Values estimated by a neural network for possibly hypothetical materials (not first-principles results)

ML-r²SCAN, quasi-harmonic to first order predicts that TaSeN (space group C2/m) has an average linear CTE at 300 K (r2SCAN) of 6.8 ppm/K.
ML-r²SCAN, quasi-harmonic to first order predicts that orthorhombic Mg2Sn6Zn3 (space group Cmcm) has an average linear CTE at 300 K (r2SCAN) of 20.1 ppm/K.
ML-r²SCAN+rVV10, quasi-harmonic to first order gives orthorhombic AgNpRbS3 (space group Cmcm) an average linear CTE at 300 K (r2SCAN) of 17.5 ppm/K.
ML-r2SCAN predicts that Ta2AlC (space group P63/mmc) has an orientation-averaged linear expansion coefficient α(300 K) of 6.1 ppm/K.
ML-r2SCAN predicts that tetragonal Cd2N3Sb (space group P-421c) has an orientation-averaged linear expansion coefficient α(300 K) of 4.4 ppm/K.
ML-r²SCAN, quasi-harmonic to first order predicts that cubic Eu6HoS8 (space group Fm-3m) has an average linear CTE at 300 K (r2SCAN) of 11.9 ppm/K.
ML-r2SCAN predicts that rhombohedral Ca2Mg3O6 (space group R32) has an orientation-averaged linear expansion coefficient α(300 K) of 11.7 ppm/K.
ML-r²SCAN, quasi-harmonic to first order predicts that rhombohedral Ni2O8SrV2 (space group R-3) has an average linear CTE at 300 K (r2SCAN) of 11.7 ppm/K.
ML-r²SCAN+rVV10, quasi-harmonic to first order gives tetragonal AsTaTe (space group P4bm) an average linear CTE at 300 K (r2SCAN) of 9.8 ppm/K.
ML-r²SCAN, quasi-harmonic to first order predicts that monoclinic NaO6ScSi2 (space group C2/c) has an average linear CTE at 300 K (r2SCAN) of 8.4 ppm/K.
ML-r2SCAN gives Zr4C3N5 (space group P2/m) an orientation-averaged linear expansion coefficient α(300 K) of 6.2 ppm/K.
ML-r²SCAN, quasi-harmonic to first order gives LuN (space group P-6m2) an average linear CTE at 300 K (r2SCAN) of 6.7 ppm/K.